Machine-learning estimates, not calculations

- BAs (space group F-43m), Ge interstitial in charge state 0, zinc-blende: ML-estimated r2SCAN long-range migration barrier 1.31 eV
- Al2O3 (space group C2/m), interstitial Hf diffusion, θ-phase, charge 0: ML-predicted r2SCAN activation energy for migration 1.23 eV
- ZrO2, Fe in interstitial configuration in charge state +4, monoclinic: ML-estimated HSE06 diffusion barrier 2.73 eV
- GaAs (space group F-43m), interstitial W in charge state +1, zinc-blende: surrogate r2SCAN migration barrier 1 eV